# Output of a DFT surrogate for real and hypothetical materials

LiHf6Cu7Se2S14 in #35; ML-r2SCAN+rVV10; E_f: -1.24 eV atom⁻¹
intermetallic GdZrSc2Ta2 in #3; ML-r2SCAN; bulk elastic modulus: 82 GPa
cubic CdS(100) on an InGaAs2(001) [zincblende (100)] substrate; ML-r2SCAN+rVV10 with HSE06 band edges; band offset VBM(CdS) − VBM(InGaAs2): -1.40 eV
In0.875Ga0.125Sb/In0.8125Al0.1875Sb heterostructure (substrate: In0.9375Ga0.0625Sb(001)); ML-HSE06+SOC (remark: this method failed a lab check); band offset CBM(In0.8125Al0.1875Sb) − CBM(In0.875Ga0.125Sb): 0.25 eV